Estimates from a network trained on simulations for possibly hypothetical materials (not calculations).

ML-r2SCAN meta-GGA run on Al2Ni9Se [P4/mmm] finished: largest intraband plasma frequency = 2.45 eV
ML-r2SCAN meta-GGA run on CaScS [P3m1] finished: largest intraband plasma frequency = 2.34 eV
ML-r2SCAN meta-GGA run on Zn3Pd3Mg2 [Pmmm] finished: largest intraband plasma frequency = 7.52 eV
ML-r2SCAN meta-GGA run on Mg2Sc3Ga6Cu8Pt10 [C2/m] finished: largest intraband plasma frequency = 5.06 eV